Surrogate-model predictions

At the ML-estimated HSE06 level, Mn on Al's site next to a vacancy of Al in wurtzite AlN shows a complex binding energy for total charge -4 of -1.37 eV.

According to ML-HSE06, Y substituting for Ti as a nearest neighbour of a single Cu interstitial in rutile TiO2 has a binding energy (positive if they attract) (Y_Ti(0) + Cu_i(+2) → Y_Ti–Cu_i(+2)) of 0.25 eV.

At the ML-estimated HSE06 level, Ag on Mg's site next to interstitial Cr in rock-salt MgO shows a binding energy associated with Ag_Mg(-1) + Cr_i(+2) → Ag_Mg–Cr_i(+1) of 1.43 eV.

According to ML-HSE06, the Li_i-N_i complex in α-GaN has a binding energy for E_F pinned at mid-gap of 0.13 eV.

At the estimated HSE06 level, a nearest-neighbor pair of an extra, interstitial N atom and La on the Zr site in monoclinic ZrO2 shows a fixed-charge binding energy for La_Zr(+1) + N_i(+3) → La_Zr–N_i(+4) of 0.69 eV.

According to ML-predicted HSE06, one Ge atom in place of a host Zr atom and Al occupying one Hf site on neighbouring sites in HfZrO4 (Pc) (an ordered alloy) has a binding energy of the -3 complex of 0.08 eV.

At the ML-HSE06 level, a complex of Mg in place of one Hf atom and W substituting for Hf in polar orthorhombic HfO2 (Pca21) shows a binding energy (attraction positive) for Mg_Hf(-2) + W_Hf(-6) → Mg_Hf–W_Hf(-8) of -1.34 eV.

According to ML-estimated HSE06, a single Ni atom replacing In adjacent to Ca occupying one Ga site in CuAu-I ordered InGaAs2 (an ordered alloy) has a binding energy with pair and constituents neutral of 0.34 eV.

According to estimated HSE06, a nearest-neighbor pair of W substituting for Ga and Si at a Ga site in zinc-blende GaAs (F-43m) has a binding energy (positive if they attract) (Si_Ga(+1) + W_Ga(0) → Si_Ga–W_Ga(+1)) of 0.07 eV.

According to ML-estimated HSE06, a single Ni interstitial and interstitial C side by side in 4H-SiC (P63mc) has a binding energy of the +2 complex of 1.22 eV.

At the ML-predicted HSE06 level, a complex of H at an interstitial site and the Be_i defect at nearest-neighbour separation in SiGe, ordered as zinc blende (the real alloy is random) shows a neutral complex dissociation energy of 1.18 eV.

At the ML-HSE06 level, the F_i-Li_i complex in germanium shows a neutral binding energy of 1.3 eV.

According to estimated HSE06, substitutional Ge on the In sublattice next to P at an In site in zinc-blende InP has a complex binding energy for total charge +2 of -0.19 eV.

According to ML-predicted HSE06, Te on O's site next to interstitial Li in wurtzite BeO has a binding energy with pair and constituents neutral of 1.16 eV.

At the surrogate HSE06 level, the Hf_Cu-Ta_Cu pair in cuprite Cu2O shows a binding energy in the neutral charge state of 0.37 eV.

At the ML-estimated HSE06 level, the Fe_Al-Nb_Al pair in α-Al2O3 shows a charge-conserving binding energy for Fe_Al(-2) + Nb_Al(-1) → Fe_Al–Nb_Al(-3) of 0.41 eV.

At the ML-estimated HSE06 level, the Bi_C-P_C pair in cubic diamond (C) shows a binding energy for all-neutral constituents of 1.44 eV.

At the surrogate HSE06 level, S on O's site next to Y on Si's site in α-quartz SiO2 shows a Fermi-level-dependent binding energy at the valence band's top of 4.36 eV.

At the ML-predicted HSE06 level, Zr substituting for B beside Si replacing a B atom in BN (F-43m) shows a complex binding energy for total charge -1 of 1.62 eV.

According to estimated HSE06, a complex of one As atom in place of a host O atom and a single Nb atom replacing In at nearest-neighbour separation in bixbyite In2O3 has a pair binding energy for a Fermi level at the host's own trapped hole's level of -2.37 eV.

At the surrogate HSE06 level, a nearest-neighbor pair of Ti replacing a W atom and Sr on the W site in 2H-WS2 (P63/mmc) shows a binding energy at E_F = the conduction band's bottom of -1.35 eV.

According to estimated HSE06, F on O's site next to interstitial F in ceria (CeO2) (Fm-3m) has a binding energy (positive if they attract) (F_O(+1) + F_i(-1) → F_O–F_i(0)) of 0.5 eV.

At the ML-estimated HSE06 level, a single Cr interstitial and a single Li interstitial on neighbouring sites in silicon shows a binding energy evaluated at the valence band's top of -0.17 eV.

According to ML-estimated HSE06, the Mn_i-O_i complex in hexagonal La2O3 (P-3m1) has a binding energy associated with Mn_i(+3) + O_i(-2) → Mn_i–O_i(+1) of 1.53 eV.

According to ML-HSE06, Mg on Ti's site next to W on Sr's site in tetragonal SrTiO3 (I4/mcm) has an energy released by the reaction Mg_Ti(-2) + W_Sr(+4) → Mg_Ti–W_Sr(+2) of 0.64 eV.

According to ML-predicted HSE06, a single Nb atom replacing In immediately neighbouring the Y-on-Ga substitution in crystalline InGaZnO4, with Ga and Zn ordered in rows has a binding energy (positive if they attract) (Nb_In(+2) + Y_Ga(0) → Nb_In–Y_Ga(+2)) of 0.17 eV.

According to ML-estimated HSE06, Na on Zn's site next to interstitial Be in wurtzite ZnO (P63mc) has a binding energy (positive if they attract) (Fermi level at the valence band's top) of 1.58 eV.

According to ML-HSE06, Ca on La's site next to Y on La's site in rhombohedral LaAlO3 has a binding energy of the 0 complex of 0.06 eV.

According to estimated HSE06, Y on the Si sublattice adjacent to a single O interstitial in β-Si3N4 has a binding energy (Fermi level at the valence band's top) of 1.32 eV.

According to estimated HSE06, the Ta_W substitutional defect adjacent to Na on the W sublattice in bulk 2H-WSe2 has a binding energy associated with Na_W(+1) + Ta_W(-1) → Na_W–Ta_W(0) of 0.74 eV.

At the surrogate HSE06 level, N on S's site next to Si on S's site in 2H-MoS2 shows a binding energy associated with N_S(0) + Si_S(0) → N_S–Si_S(0) of 0.77 eV.

According to ML-estimated HSE06, Mg on Ga's site next to a vacancy of Ga in zinc-blende GaP (F-43m) has a complex binding energy with E_F at the valence band's top of 1.03 eV.